At the ML-r2SCAN level, Zr7Ta8PtC16 [P-1] shows an estimated VBM–CBM gap of 0.00 eV.
According to ML-r2SCAN+U, tetragonal K₂CrO₄ (potassium chromate) [P4/mmm] has an estimated VBM–CBM gap of 2.96 eV.